Surrogate-model predictions for real and hypothetical materials:

At the ML-r2SCAN+rVV10 level, BaCeP2 [R-3m] shows a predicted band gap of 0.76 eV. At the ML-r2SCAN+rVV10 level, NaAg3Br6 [Cmmm] shows a predicted band gap of 0.00 eV. According to ML-DFT-r2SCAN, HfV2Ni9S7O14 [Pa-3] has a predicted band gap of 0.14 eV. According to ML-r2SCAN+rVV10, Np2O4F [C2/c] has a predicted band gap of 0.45 eV.